Approximate values from a learned model for possibly hypothetical materials (not simulated directly):

ML-DFT (r2SCAN) run on Th2Ti6V3Se14 in C2/m, (20-1) surface finished: ΔE_H* (r2SCAN) = -0.1 eV